## a-HfSiO₄–NbZr interface
ML-DFT (r2SCAN) results
remark: a learned potential made the glass
unrelaxed interfacial separation energy per unit area: 2.55 J/m2

## a-ZrO₂–Fe₃Y interface
ML-DFT (r2SCAN) results
remark: a learned potential made the glass
unrelaxed interfacial separation energy per unit area: 3.43 J/m2

## a-ZrO₂–PdV interface
ML-DFT (r2SCAN) results
remark: a learned potential made the glass
unrelaxed interfacial separation energy per unit area: 2.41 J/m2

## a-HfO₂–crystalline W₃AlN₄ interface
ML-DFT (r2SCAN) results
remark: a learned potential made the glass
unrelaxed interfacial separation energy per unit area: 2.11 J/m2

## a-Al₂O₃–Rh₃Al interface
ML-DFT (r2SCAN) results
remark: a learned potential made the glass
unrelaxed interfacial separation energy per unit area: 1.68 J/m2

## CoLa on amorphous HfO2 with 7 O/nm² between them
ML-DFT (r2SCAN) results
remark: a learned potential made the glass
unrelaxed interfacial separation energy per unit area: 3.01 J/m2

## a-Al₂O₃–BiGa interface
ML-DFT (r2SCAN) results
remark: a learned potential made the glass
unrelaxed interfacial separation energy per unit area: 0.43 J/m2

## largely disordered LaZr on amorphous Al2O3
ML-DFT (r2SCAN) results
remark: a learned potential made the glass
unrelaxed interfacial separation energy per unit area: 3.68 J/m2

## Rh3Sn on amorphous Al2O3
ML-DFT (r2SCAN) results
remark: a learned potential made the glass
unrelaxed interfacial separation energy per unit area: 0.81 J/m2

## a-SiO₂–SrNi interface
ML-DFT (r2SCAN) results
remark: a learned potential made the glass
unrelaxed interfacial separation energy per unit area: 2.11 J/m2

## a-HfO₂–largely disordered PtNi interface
ML-DFT (r2SCAN) results
remark: a learned potential made the glass
unrelaxed interfacial separation energy per unit area: 1.67 J/m2

## a-SiO₂–W₃Sb interface
ML-DFT (r2SCAN) results
remark: a learned potential made the glass
unrelaxed interfacial separation energy per unit area: 0.15 J/m2

## crystalline CuIr on amorphous Al2O3 with 7 O/nm² between them
ML-DFT (r2SCAN) results
remark: a learned potential made the glass
unrelaxed interfacial separation energy per unit area: 1.59 J/m2

## a-HfO₂–PtLa interface
ML-DFT (r2SCAN) results
remark: a learned potential made the glass
unrelaxed interfacial separation energy per unit area: 2.69 J/m2

## a-HfO₂–ZrSc interface
ML-DFT (r2SCAN) results
remark: a learned potential made the glass
unrelaxed interfacial separation energy per unit area: 4.00 J/m2

## Pb3Ca on amorphous Al2O3 with 4.5 O/nm² between them
ML-DFT (r2SCAN) results
remark: a learned potential made the glass
unrelaxed interfacial separation energy per unit area: 2.54 J/m2

## largely disordered Be3W on amorphous Al2O3 with 7 O/nm² between them
ML-DFT (r2SCAN) results
remark: a learned potential made the glass
unrelaxed interfacial separation energy per unit area: 2.19 J/m2

## a-ZrO₂–In₃Al interface
ML-DFT (r2SCAN) results
remark: a learned potential made the glass
unrelaxed interfacial separation energy per unit area: 0.99 J/m2

## a-ZrO₂–CuOs interface
ML-DFT (r2SCAN) results
remark: a learned potential made the glass
unrelaxed interfacial separation energy per unit area: 1.55 J/m2

## a-Al₂O₃–Al₃Au interface, with 4.5 interfacial O atoms per nm²
ML-DFT (r2SCAN) results
remark: a learned potential made the glass
unrelaxed interfacial separation energy per unit area: 2.65 J/m2

## a-Al₂O₃–crystalline Ti₃PdC₄ interface, with 7 interfacial O atoms per nm²
ML-DFT (r2SCAN) results
remark: a learned potential made the glass
unrelaxed interfacial separation energy per unit area: 2.14 J/m2

## a-ZrO₂–largely disordered Al₃Pt interface
ML-DFT (r2SCAN) results
remark: a learned potential made the glass
unrelaxed interfacial separation energy per unit area: 2.54 J/m2

## a-HfSiO₄–largely disordered HfPb interface, with 4.5 interfacial O atoms per nm²
ML-DFT (r2SCAN) results
remark: a learned potential made the glass
unrelaxed interfacial separation energy per unit area: 2.17 J/m2

## a-ZrO₂–ScRe interface
ML-DFT (r2SCAN) results
remark: a learned potential made the glass
unrelaxed interfacial separation energy per unit area: 4.25 J/m2

## a-HfO₂–PdZr interface
ML-DFT (r2SCAN) results
remark: a learned potential made the glass
unrelaxed interfacial separation energy per unit area: 3.15 J/m2

## a-HfO₂–Ca₃Re interface
ML-DFT (r2SCAN) results
remark: a learned potential made the glass
unrelaxed interfacial separation energy per unit area: 2.86 J/m2

## a-Al₂O₃–Mo₃Ti interface
ML-DFT (r2SCAN) results
remark: a learned potential made the glass
unrelaxed interfacial separation energy per unit area: 2.68 J/m2

## a-HfSiO₄–largely disordered ReTl interface, with 4.5 interfacial O atoms per nm²
ML-DFT (r2SCAN) results
remark: a learned potential made the glass
unrelaxed interfacial separation energy per unit area: 1.13 J/m2

## a-Al₂O₃–Ca₃Ir interface, with 4.5 interfacial O atoms per nm²
ML-DFT (r2SCAN) results
remark: a learned potential made the glass
unrelaxed interfacial separation energy per unit area: 2.50 J/m2

## Zr3Cu on amorphous HfSiO4 with 7 O/nm² between them
ML-DFT (r2SCAN) results
remark: a learned potential made the glass
unrelaxed interfacial separation energy per unit area: 2.26 J/m2

## a-Al₂O₃–crystalline Ti₃HfN₄ interface
ML-DFT (r2SCAN) results
remark: a learned potential made the glass
unrelaxed interfacial separation energy per unit area: 1.37 J/m2

## a-Al₂O₃–crystalline V₃Hf interface, with 4.5 interfacial O atoms per nm²
ML-DFT (r2SCAN) results
remark: a learned potential made the glass
unrelaxed interfacial separation energy per unit area: 2.61 J/m2